# ML estimates for materials that may not exist

Compound, Functional, Remark, ΔV_th [V]
"amorphous SiO2/HfO2 with a mixed-oxide dipole layer (75% Dy, 25% Tc)", ML-r²SCAN, a learned potential made the glass; this method failed a lab check; the HfO2 is largely crystalline, -0.334
"amorphous SiO2/HfO2 with a mixed-oxide dipole layer (75% Cs, 25% Sr)", ML-r²SCAN, a learned potential made the glass; this method failed a lab check; the HfO2 is largely crystalline, -2.056
amorphous SiO2/HfO2 with an oxide layer of 75% Ce and 25% Tm, ML-r²SCAN, a learned potential made the glass; this method failed a lab check; the HfO2 is largely crystalline, -0.428
"amorphous SiO2/HfO2 with a mixed-oxide dipole layer (75% Al, 25% Tc)", ML-r²SCAN, a learned potential made the glass; this method failed a lab check; the HfO2 is largely crystalline, 0.041
"amorphous SiO2/HfO2 with a mixed-oxide dipole layer (50% In, 50% U)", ML-r²SCAN, a learned potential made the glass; this method failed a lab check; the HfO2 is largely crystalline, -0.130
"amorphous SiO2/HfO2 with a mixed-oxide dipole layer (75% Li, 25% W)", ML-r²SCAN, a learned potential made the glass; this method failed a lab check; the HfO2 is largely crystalline, -0.804
"amorphous SiO2/HfO2 with a mixed-oxide dipole layer (50% Be, 50% Ta)", ML-r²SCAN, a learned potential made the glass; this method failed a lab check; the HfO2 is largely crystalline, 0.017
"amorphous SiO2/HfO2 with a mixed-oxide dipole layer (75% Ta, 25% C)", ML-r²SCAN, a learned potential made the glass; this method failed a lab check; the HfO2 is largely crystalline, -0.316
amorphous SiO2/HfO2 with an oxide layer of 75% Ca and 25% Dy, ML-r²SCAN, a learned potential made the glass; this method failed a lab check; the HfO2 is largely crystalline, -0.770
"amorphous SiO2/HfO2 with a mixed-oxide dipole layer (75% Ba, 25% Ta)", ML-r²SCAN, a learned potential made the glass; this method failed a lab check; the HfO2 is largely crystalline, -1.123
"amorphous SiO2/HfO2 interface with 10.9×10¹⁴ cations per cm² (50% W, 50% Na) added as an oxide layer", ML-r²SCAN, a learned potential made the glass; this method failed a lab check; the HfO2 is largely crystalline, -1.012
"amorphous SiO2/HfO2 with a mixed-oxide dipole layer (50% Ce, 50% Ti)", ML-r²SCAN, a learned potential made the glass; this method failed a lab check; the HfO2 is largely crystalline, -0.388
"amorphous SiO2/HfO2 with a mixed-oxide dipole layer (50% Sn, 50% Lu)", ML-r²SCAN, a learned potential made the glass; this method failed a lab check; the HfO2 is largely crystalline, -0.130
"amorphous SiO2/HfO2 with a mixed-oxide dipole layer (50% Nb, 50% Zr)", ML-r²SCAN, a learned potential made the glass; this method failed a lab check; the HfO2 is largely crystalline, -0.114
"amorphous SiO2/HfO2 with a mixed-oxide dipole layer (75% Sn, 25% Ga)", ML-r²SCAN, a learned potential made the glass; this method failed a lab check; the HfO2 is largely crystalline, 0.019
"amorphous SiO2/HfO2 with a mixed-oxide dipole layer (75% Al, 25% Te)", ML-r²SCAN, a learned potential made the glass; this method failed a lab check; the HfO2 is largely crystalline, -0.069
"amorphous SiO2/HfO2 with a mixed-oxide dipole layer (75% Sn, 25% Ce)", ML-r²SCAN, a learned potential made the glass; this method failed a lab check; the HfO2 is largely crystalline, -0.168
"amorphous SiO2/HfO2 with a mixed-oxide dipole layer (50% In, 50% Mg)", ML-r²SCAN, a learned potential made the glass; this method failed a lab check; the HfO2 is largely crystalline, -0.270
"amorphous SiO2/HfO2 with a mixed-oxide dipole layer (50% Ge, 50% Tl)", ML-r²SCAN, a learned potential made the glass; this method failed a lab check; the HfO2 is largely crystalline, -0.807
"amorphous SiO2/HfO2 with a mixed-oxide dipole layer (50% Dy, 50% Zr)", ML-r²SCAN, a learned potential made the glass; this method failed a lab check; the HfO2 is largely crystalline, -0.233
"amorphous SiO2/HfO2 with an oxide layer of 50% Ge and 50% Zr, at 3.6×10¹⁴ cations/cm²", ML-r²SCAN, a learned potential made the glass; this method failed a lab check; the HfO2 is largely crystalline, -0.083
"amorphous SiO2/HfO2 interface with 3.6×10¹⁴ cations per cm² (50% Ce, 50% Sc) added as an oxide layer", ML-r²SCAN, a learned potential made the glass; this method failed a lab check; the HfO2 is largely crystalline, -0.382
amorphous SiO2/HfO2 with an oxide layer of 75% Bi and 25% La, ML-r²SCAN, a learned potential made the glass; this method failed a lab check; the HfO2 is largely crystalline, -0.712
"amorphous SiO2/HfO2 interface with 10.9×10¹⁴ cations per cm² (50% Tc, 50% Nb) added as an oxide layer", ML-r²SCAN, a learned potential made the glass; this method failed a lab check; the HfO2 is largely crystalline, -0.236